Task: estimate the ML-r2SCAN with HSE06 band edges result for a F vacancy (V_{F}) in CsCaF3 (space group Pnma) (remark: further charges may be stable).
Answer: transition level above valence band (0/-1) 8.34 eV

Task: estimate the ML-r2SCAN+rVV10 with HSE06 band edges result for Te-site N (N_{Te}) in Cu2Al2Te3S (space group C2) (remark: further charges may be stable).
Answer: transition level above valence band (0/-1) 0.06 eV

Task: estimate the ML-HSE06 result for O-site C (C_{O}) in ScNbO4 (space group P2/c) (remark: further charges may be stable).
Answer: transition level above valence band (0/-1) 3.18 eV

Task: estimate the ML-r2SCAN+rVV10 with HSE06 band edges result for In-site Mg (Mg_{In}) in AgCd2InSe4 (space group I-42m) (remark: further charges may be stable).
Answer: transition level above valence band (0/-1) 0.04 eV

Q: What does ML-r2SCAN+rVV10 with HSE06 band edges give for As-site Si (Si_{As}) in Sr4SbAsO (space group I4mm) (remark: further charges may be stable)?
A: The transition level above valence band (0/-1) is 0.67 eV.

Q: What does ML-r2SCAN with HSE06 band edges give for S-site F (F_{S}) in Ga2S3 (space group Imm2) (remark: further charges may be stable)?
A: The transition level above valence band (0/-1) is 1.64 eV.

Task: estimate the ML-r2SCAN with HSE06 band edges result for Sr-site Li (Li_{Sr}) in Sr2CuGaO3S (space group P4/nmm) (remark: further charges may be stable).
Answer: transition level above valence band (0/-1) 0.10 eV

Task: estimate the ML-HSE06 result for Ba-site K (K_{Ba}) in Ba3P2Se8 (space group P21/c) (remark: further charges may be stable).
Answer: transition level above valence band (0/-1) 0.16 eV

Task: estimate the ML-r2SCAN+rVV10 with HSE06 band edges result for a Te-on-Li antisite defect (Te_{Li}) in LiLuTe2 (space group R-3m) (remark: further charges may be stable).
Answer: transition level above valence band (0/-1) 0.89 eV

Q: What does ML-HSE06 give for Li on Sr's site in SrMgAsF (space group Pnna) (remark: further charges may be stable)?
A: The transition level above valence band (0/-1) is 0.15 eV.

Q: What does ML-r2SCAN with HSE06 band edges give for Tm vacancy in TmBO3 (space group C2/c) (remark: further charges may be stable; 4f levels left out)?
A: The transition level above valence band (0/-1) is 1.40 eV.

Q: What does ML-HSE06 give for Zn-site Na (Na_{Zn}) in Zn2SnSiAs4 (space group I-4) (remark: further charges may be stable)?
A: The transition level above valence band (0/-1) is 0.01 eV.

Q: What does ML-DD-RSH-CAM give for a S vacancy (V_{S}) in BaTeP2Se2S6 (space group Cc) (remark: further charges may be stable)?
A: The transition level above valence band (0/-1) is 2.09 eV.

Q: What does ML-r2SCAN+rVV10 with HSE06 band edges give for Ga-site Mg (Mg_{Ga}) in CuGa3As2Te2 (space group P-4m2) (remark: further charges may be stable)?
A: The transition level above valence band (0/-1) is 0.04 eV.

Task: estimate the ML-r2SCAN with HSE06 band edges result for N on O's site in RbTaO3 (space group C2/m) (remark: further charges may be stable).
Answer: transition level above valence band (0/-1) 1.97 eV

Task: estimate the ML-r2SCAN with HSE06 band edges result for O-site Cl (Cl_{O}) in Ga4SiO8 (space group C2/m) (remark: further charges may be stable).
Answer: transition level above valence band (0/-1) 4.04 eV

Q: What does ML-HSE06 give for B-site Ge (Ge_{B}) in SrB2O4 (space group Pbcn) (remark: further charges may be stable)?
A: The transition level above valence band (0/-1) is 3.77 eV.

Task: estimate the ML-HSE06 result for a Zr-on-La antisite defect (Zr_{La}) in La4Zr3O12 (space group P1) (remark: further charges may be stable).
Answer: transition level above valence band (0/-1) 4.94 eV

Q: What does ML-HSE06 give for a Fe vacancy (V_{Fe}) in Fe2O3 (space group C2/m) (remark: further charges may be stable)?
A: The transition level above valence band (0/-1) is 1.25 eV.

Q: What does ML-HSE06 give for a N-on-Se antisite defect (N_{Se}) in Hf2N2Se (space group P63/mmc) (remark: further charges may be stable)?
A: The transition level above valence band (0/-1) is 0.00 eV.

Task: estimate the ML-r2SCAN with HSE06 band edges result for a H interstitial defect (H_{i}) in Li2O2 (space group P-62m) (remark: further charges may be stable).
Answer: transition level above valence band (0/-1) 1.45 eV

Q: What does ML-HSE06 give for O-site C (C_{O}) in CaAu2O4 (space group I41/a) (remark: further charges may be stable)?
A: The transition level above valence band (0/-1) is 2.57 eV.

Task: estimate the ML-HSE06 result for Se-site N (N_{Se}) in GeSe2 (space group P21/c) (remark: further charges may be stable).
Answer: transition level above valence band (0/-1) 0.83 eV

Task: estimate the ML-r2SCAN with HSE06 band edges result for Se-site As (As_{Se}) in kesterite Cu2MgSnSe4 (remark: further charges may be stable).
Answer: transition level above valence band (0/-1) 0.46 eV